# Values estimated by a neural network

[ML-r2SCAN+rVV10 with HSE06 band edges] Al3Sc(111) on LaScO3(001) (orthorhombic perovskite structure): Schottky barrier Φn = 1.80 eV